Task: estimate the ML-DFT-r2SCAN result for Pr3Sn [Pm-3m].
Answer: plasma energy 4.06 eV